Estimates, from a fitted model

# ML-estimated bandgap [eV]; ML-estimated mean atomic volume [Å³]; ML-estimated temperature of fusion [kelvin]; ML-estimated hardness [gigapascals]; ML-estimated highest phonon frequency [cm⁻¹]
Zn0.54Mn2.46O4, 2.09 10.7 1700 9.0 673
cubic Pt0.4Pd0.6S2 (space group Pa-3), 0.70 18.4 1100 3.17 395
Ti0.92Nb0.08S2 (space group P-3m1), 0.61 19.1 1500 1.69 383
SrHf0.8Sn0.2O3, 5.36 13.6 2600 9.1 805
Ce2Fe2S5, 0.84 20 1600 2.76 351
orthorhombic LiInS0.2Se1.8 (space group Pna21), 2.69 25 1100 1.58 372
In0.06Ga1.94HgSe4, 1.93 25 1200 2.07 267
Fe0.2Ga0.8AlS3, 2.59 21 1300 3.63 489